Read every value below as a machine-learned estimate of what the stated method would give, not as a calculation or measurement. Some random noise has been added.

We consider the interface between NiAl (110) and B-terminated YB2 (0001) (aluminium diboride structure) containing 0.38 ML of fluorine (remark: not checked against measurements), for which the ML-DFT-r2SCAN work of separation (relaxed separated slabs minus the joined interface, per unit area, with the impurity on its preferred side) is 1.73 J/m².
In the ML-DFT-HSE06 description of a substitutional Ba atom paired with a substitutional Cd atom in cubic C (carbon) (Fd-3m, no. 227), the complex binding energy (positive means attraction) for neutral pair from neutral constituents is 1.54 eV.
For the Bi_O–Hf_Zr complex in zircon-type ZrSiO₄, the binding energy (positive if they attract) (between neutral defects) at the ML-DFT-HSE06 level of theory is -0.9 eV.
For a system consisting of a substitutional Co atom complexed with a substitutional Bi atom (CoSi–BiSi) in diamond cubic elemental silicon (Fd-3m, #227), the ML-DFT-HSE06 E_bind (positive means attraction) for neutral defects is 1.90 eV.
When a single boron interstitial at the interface of Ge (100) with an overlayer of amorphous HfO2 (remark: an idealized interface; a learned potential made the glass) is treated with ML-DFT-r2SCAN, the energy of segregation (dopant at the optimal interface site minus dopant in the semiconductor) is -6.08 eV.
According to ML-DFT-r2SCAN, the segregation energy per dopant atom for aluminum occupying one Si site at the buried interface of V-covered SiGe (100) (remark: an idealized interface) equals -1.2 eV.
In ML-r²SCAN+rVV10, the work of separation (relaxed, with the impurity staying on whichever surface gives the lower energy) associated with Pd (111) on RuO2 (100) (rutile structure) with 10.1 nitrogen atoms per square nanometre trapped beneath the film (remark: this method has passed no lab check, and failed one on pairs that react) is 0.8 J/m².
The ML-DFT-HSE06 value of the binding energy E_b for neutral pair from neutral constituents (> 0 is attractive) for a P–Se defect pair (P_O–Se_O) in wurtzite zinc monoxide (P63mc) is -0.1 eV.
The ML-r²SCAN+rVV10 result for the relaxed work of separation (cost per unit area of detaching the film, with the impurity on the more favourable face) of an interface holding 2.8 atoms of nitrogen per square nanometre between In (101) and RuSi (110) (caesium chloride structure) (remark: this method has passed no lab check, and failed one on pairs that react) is 1.60 J/m².
The entry for a film of In (101) on B-terminated MgB2 (0001) (aluminium diboride structure) with 8.2e14 zirconium atoms per square centimetre at the interface (remark: this method has passed no lab check, and failed one on pairs that react) records the ML-r²SCAN+rVV10 work of separation (relaxed, with the impurity staying on whichever surface gives the lower energy) as about 2.74 J/m².
We consider the Pd (111)/VB (111) (CrB structure) stack with carbon at 1/4 monolayer coverage between the layers (remark: not checked against measurements), for which the ML-DFT-r2SCAN work of adhesion (energy per area to part the interface into relaxed surfaces, leaving the impurity where the energy is lower) is 3.3 J/m².
The short answer is that the ML-DFT-r2SCAN interface segregation energy for interstitial hafnium at the buried interface of ZrCu5 (relaxed from COD 1524372)-covered Si (111) (remark: an idealized interface) is about -1.56 eV.
When substitutional phosphorus at the interface that SiGe (110) forms with RhGe (MnP type) (remark: an idealized interface) is treated with ML-DFT-r2SCAN, the segregation energy (energy change on moving the dopant from inside the semiconductor to its most stable interface site) is -1.0 eV.
